Rough figures, taken from calculations and perturbed at random

Formula, Symmetry, System, Method, Charge-conserving binding energy for Al_Si(-1) + F_i(+1) → Al_Si–F_i(0) [eV]
diamond cubic Si, Fd-3m, single Al atom replacing Si paired with F at an interstitial site at nearest-neighbour distance, approximate HSE06, 0.7